## InNiO4P (space group #1)
ML-r2SCAN+U results
estimated bandgap energy: 1.93 eV

## monolayer MoSSe (Se side down) on HfTe2
ML-r2SCAN+rVV10 with HSE06 band edges results
remark: this method failed a lab check
ΦBn: 1.21 eV

## amorphous Y77Co23 oxide
ML-r2SCAN+rVV10 results
remark: a learned potential made the glass
mass density: 5.24 g/cc

## TlIn2Br3 (space group P21/m)
ML-r2SCAN+rVV10 results
effective mass (holes): 0.48 m_e

## ordered GaSb0.25As0.75 (space group #215), Ga vacancy hopping, ion charge: 3, path: the easiest
ML-r2SCAN+rVV10 on a learned potential's paths results
activation barrier for hopping: 1.66 eV

## amorphous Ge39Si25S36 (at.%)
ML-r2SCAN with HSE06's shift results
remark: a learned potential made the glass; this method failed a lab check
estimated E_Tauc: 1.00 eV

## Ge6Ir7Zn4 (space group #229), (211) surface
an ML model of the study of adsorption in HSE06+D4 (starting from r2SCAN+rVV10's structures) results
E_ads of CO (HSE06+D4): -2.32 eV

## Zr(0001) on Al-ended Nb2AlC(0001) (211 MAX structure)
ML-r2SCAN+rVV10 results
remark: this method failed a lab check
work of separation: 3.73 J/m²

## CaCuTi(PO4)3 (space group R3c), (01-12) surface
an ML model of the study of adsorption in HSE06 (starting from r2SCAN+rVV10's structures) results
CO adsorption energy (HSE06): -0.86 eV

## Y2CuPS5 (space group P321)
ML-r²SCAN results
electron effective mass m*: 0.91 m_e

## As8In9Mg2Se8Tl3 (space group #58)
ML-r²SCAN results
ion-clamped dielectric constant (r²SCAN): 9.9

## KInMo2O8 (space group P-1)
ML-r²SCAN results
estimated bandgap energy: 4.06 eV

## NbCrN (space group P21/c)
ML-PBEsol results
electron-phonon resistivity at 300 K: 52 μΩ cm

## amorphous Si65La17Y14Zn4 oxide
ML-r²SCAN results
remark: a learned potential made the glass
static dielectric constant ε0: 9.1

## AuO6ScW (space group #33), (310) surface
ML-r²SCAN results
VBM depth below vacuum: 7.03 eV

## Nb3Sb (space group #86), neutral Sb vacancy defect (Vac(Sb)), antimony chemical potential at its upper limit
ML-r²SCAN results
formation energy: 4.05 eV